At the ML-r²SCAN level, Na4EuGe2S6 (C2) (remark: without LO-TO splitting) shows a highest phonon wavenumber at q = 0 (without LO–TO splitting) of 390 cm⁻¹.
According to ML-r²SCAN, CaLa5Zn6 (No. 65) has an E_f of -0.31 eV per atom.
According to ML-r2SCAN+rVV10 with HSE06 band edges, an Al-on-Ga antisite defect in ordered Ga0.2Al0.8Sb (No. 44) (Δμ at the growth limit of lowest defect ΔH_f) (remark: further charges may be stable) has a formation energy with the Fermi level at midgap of -0.03 eV.
According to ML-HSE, YbMn(PO4)2 (C2/m) has an electronic dielectric constant of 3.27.
According to ML-r²SCAN, the V7Al(100) surface (No. 229) has a vacuum work function of 3.79 eV.
According to ML-HSEsol, Mn8In21Sb16Te16Au3 (No. 15) has a low-frequency dielectric constant of 17.8.
At the ML-r²SCAN level, ReIrBe2 (No. 225) shows a bulk elastic modulus of 265 GPa.
According to ML-r²SCAN, CaTe3 (P21212) has a bulk elastic modulus of 25.6 GPa.
According to ML-r2SCAN+rVV10 with HSE06 band edges, the SrTe(100) (Fm-3m)/TiO2(110) (P4_2/mnm) interface has a band offset VBM(SrTe) − VBM(TiO2) of 2.83 eV.
According to ML-HSE, a H interstitial in niobium oxynitride (No. 14) (remark: further charges may be stable) has a (+/0) CTL above the VBM of 2.75 eV.
According to ML-r²SCAN, Y5Pd4Al (P4/mmm) has a bare plasma frequency ω_pl of 4.69 eV.
According to ML-r²SCAN, CaCoAgGe2 (Cmme) has an E_f of -0.29 eV per atom.